Calculated results with some random noise added

- BAs (F-43m), Zr_B-V_B pair [-2], zinc-blende: approximate HSE06 migration energy (in all three dimensions) 2.91 eV